Machine-learning estimates, not calculations

| Compound | Method | Remark | Work per unit area to separate the interface into two free surfaces [J m-2] |
|---|---|---|---|
| P6_3mc PbI2(0001) [4H polytype]/R-3m Sr2NI(0001) stack | surrogate r2SCAN+rVV10 | - | 0.14 |
| P6_3/mmc Pt2Si3(0001)/I-42d CdGeAs2(110) stack | surrogate r2SCAN+rVV10 | this method failed a lab check: work of separation | 1.4 |
| P4_2/mnm TaO2(110)/Pm-3m CuAu3(111) stack | surrogate r2SCAN+rVV10 | - | 1.2 |
| Pm-3m ScAl3(110)/Fm-3m NaBr(110) stack | surrogate r2SCAN+rVV10 | this method failed a lab check: work of separation | 0.89 |
| P63mc MoN(10-10) on P-43m Cu3NbSe4(100) | surrogate r2SCAN+rVV10 | this method failed a lab check: work of separation | 1.05 |
| Cmcm HfSi2(021)/Fm-3m LiI(110) stack | surrogate r2SCAN+rVV10 | this method failed a lab check: work of separation | 0.32 |
| C2/m TaTe2(20-1) on C2/c Cu6Sn5(100) | surrogate r2SCAN+rVV10 | - | 0.71 |
| P63/mmc PdTe(0001) on Pm-3m Ni3Ge(100) | surrogate r2SCAN+rVV10 | - | 3.28 |